Properties predicted by machine learning for real and hypothetical materials (not calculations):

Task: estimate the ML-DFT-r2SCAN result for Rh3PdBi4 in P2/m.
Answer: Drude plasma energy ħΩ_p 5.4 eV

Q: What does ML-DFT-r2SCAN give for In2CuNiPb2 in P4/mmm?
A: The bulk modulus is 68 GPa.

Task: estimate the ML-DFT-HSE06 result for CsK2Nb2AgCl14 in No. 6.
Answer: predicted bandgap energy 2.2 eV

Q: What does ML-r2SCAN+rVV10 with HSE06 band edges give for a ZrSiS contact to monolayer MoSe2 (remark: this method failed a lab check)?
A: The n-SBH is 1.1 eV.